Machine-learning estimates for materials that may not exist

[ML-r2SCANh] C₃₆H₃₄O₂ (P-1, no. 2) (remark: without LO-TO splitting): highest phonon wavenumber at q = 0 (without LO–TO splitting) = 3205 cm-1